Machine-learning estimates for real and hypothetical materials:

Calculations on the iron platinum oxide FePtO<sub>3</sub> [C2/m] with ML-DFT (r2SCAN) yield an isotropic average of the lattice thermal conductivity tensor at room temperature without isotopic disorder (phonon Boltzmann equation, r2SCAN meta-GGA) of 14.4 W/(m K).

Calculations on the (211) face of LaGeSbO<sub>6</sub> [Amm2] with ML-DFT (r2SCAN) yield an ionization potential of 6.71 eV.

With ML-DFT (r2SCAN), we obtain for the neutral Bi vacancy in Sc<sub>2</sub>Bi intermetallic [P4/nmm] (μ_Bi at the Bi-rich limit) an energy of formation of 3.81 eV.

Calculations on Ti<sub>4</sub>CdSb<sub>4</sub>O<sub>15</sub> [Cmcm] with ML-DFT (r2SCAN) yield a hole eff. mass of 2.31 m_0.

Calculations on Cu<sub>66</sub>Si<sub>14</sub>B<sub>20</sub> metallic glass with ML-DFT (r2SCAN) (remark: a learned potential made the glass; the modulus is about 15% above a fully relaxed glass's) yield an E-modulus of 114 GPa.

With ML-r2SCAN+rVV10 with HSE06 band edges, we obtain for As on Sn's site in Zn2SnSe4 [I-4] (remark: further charges may be stable) an acceptor ionization energy (0/−) of 1.46 eV.

With ML-r2SCAN+rVV10 with HSE06 band edges, we obtain for trigonal TiSe<sub>2</sub>(0001) on top of orthorhombic BaSiO<sub>3</sub>(001) (remark: this method failed a lab check) a Schottky barrier Φ<sub>n</sub> of 4.90 eV.

Calculations on the single-layer WSSe (Se side down)/Ti<sub>3</sub>C<sub>2</sub>Cl<sub>2</sub> interface with ML-r2SCAN+rVV10 yield a work of separation without relaxation of 0.29 J m-2.